| Formula | Symmetry | Case | Functional | Remark | Result |
|---|---|---|---|---|---|
| P2_1/c MoO2(10-1)/P-42_1m BaS3(101) junction | - | - | ML-r2SCAN+rVV10 | this method failed a lab check | interface separation energy 0.76 J m-2 |
| amorphous SiO2/HfO2 with a mixed-oxide dipole layer (50% Al, 50% Sn) | - | - | ML-r2SCAN meta-GGA | a learned potential made the glass; this method failed a lab check; the HfO2 is largely crystalline | shift in threshold voltage 0.047 V |
| amorphous Ge-Se-In (7 at.% Se and 3 at.% In, balance Ge) | - | - | ML-r2SCAN+rVV10 | a learned potential made the glass | formation energy 0.15 eV/atom |
| ZnK2GeO4 | No. 7 | (010) facet | an ML model of the study of adsorption in HSE06+D4 (starting from r2SCAN's structures) | - | ΔE_ads of F (HSE06-D4) 1.14 eV |
| Al3BiS4 | No. 9 | - | ML-r2SCAN and r2SCAN+rVV10 | - | ε_∞ 6.58 |
| Nb3Ga contact on InP(100) | - | - | ML-r2SCAN with HSE06 band edges | this method failed a lab check | barrier height Φ_Bn 0.35 eV |
| VTlCsS3 | No. 2 | - | ML-r2SCAN, without spin-orbit coupling, over all directions | - | electron effective mass m* 4.6 m0 |
| P21/m HfS3(001) on Immm CsS(101) | - | - | ML-r2SCAN+rVV10 with HSE06 band edges | - | band offset VBM(HfS3) − VBM(CsS) -1.34 eV |